Y2InZrN2 [P63/mmc] by ML-r²SCAN -> stiffness coefficient c11 240 GPa
SrCaRuO4 [I4mm] by ML-r²SCAN -> stiffness coefficient c11 311 GPa
Cu2 La1 Si2 [I4/mmm] by ML-r²SCAN -> stiffness coefficient c11 208 GPa
Y3Mo2Ir [P4/mmm] by ML-r²SCAN -> stiffness coefficient c11 179 GPa
MnHfSb [F-43m] by ML-r²SCAN -> stiffness coefficient c11 168 GPa
Ac3O4Br [Cmcm] by ML-r²SCAN -> stiffness coefficient c11 115 GPa
Ag1 La2 O3 [P-3m1] by ML-r²SCAN -> stiffness coefficient c11 156 GPa
Rh5 W1 [Cmmm] by ML-r²SCAN -> stiffness coefficient c11 471 GPa
Ge3 Hf4 Pt1 [C2/m] by ML-r²SCAN -> stiffness coefficient c11 257 GPa
Cd8 Ge1 P3 Se4 [P2/m] by ML-r²SCAN -> stiffness coefficient c11 89 GPa
Au1 La4 Y2 [C2/m] by ML-r²SCAN -> stiffness coefficient c11 54 GPa
Ba1 In1 Ir1 Te2 [P4/mmm] by ML-r²SCAN -> stiffness coefficient c11 112 GPa
CsSbO3 [R-3] by ML-r²SCAN -> stiffness coefficient c11 168 GPa
Ge8 La1 Si2 Tb1 [R-3] by ML-r²SCAN -> stiffness coefficient c11 129 GPa
Mg2 Pt9 Zn1 [P4/mmm] by ML-r²SCAN -> stiffness coefficient c11 287 GPa
As2 Ir6 Mg12 Pd3 Sn1 [P-6m2] by ML-r²SCAN -> stiffness coefficient c11 200 GPa
Cu1 Mg6 Mn1 S8 [P4/mmm] by ML-r2SCAN+U -> stiffness coefficient c11 142 GPa
Ca1 Ge1 Ir6 Zn3 [P-6m2] by ML-r²SCAN -> stiffness coefficient c11 325 GPa
La2 S6 Sc1 Y1 [P2₁/c] by ML-r²SCAN -> stiffness coefficient c11 118 GPa
Sc3Ru2La [P4/mmm] by ML-r²SCAN -> stiffness coefficient c11 179 GPa
Au1 Ni1 W1 [P-62m] by ML-r²SCAN -> stiffness coefficient c11 367 GPa
Ga4 Rh2 Y3 [C2/m] by ML-r²SCAN -> stiffness coefficient c11 138 GPa
Sr3Ag2Zn7 [R-3m] by ML-r²SCAN -> stiffness coefficient c11 81 GPa
Lu1 O6 Sr2 W1 [C2/m] by ML-r2SCAN+U -> stiffness coefficient c11 270 GPa